Approximate values from a learned model for real and hypothetical materials (not calculations):

Compound  Space group  Method  Formation energy from the elements [eV atom⁻¹]
K3(O2)I  P4/mmm, no. 123  ML-r²SCAN+rVV10  -1.36
Cu3SbS3  P21/c, no. 14  ML-optB86b-vdW  -0.21
NaGa2IrPbI8  P312  ML-PBEsol  -0.50
NaRu2Si  Fm-3m, no. 225  ML-r2SCAN  0.09
CsAgMoS4  Pc, no. 7  ML-r²SCAN+rVV10  -0.79
Mg4Ni  P4/nbm, no. 125  ML-r2SCAN  -0.01
BaNi3(P2O7)2  P21/c  ML-r²SCAN+U  -2.38
Ti4SiB7  P-3m1, no. 164  ML-r2SCAN  -0.95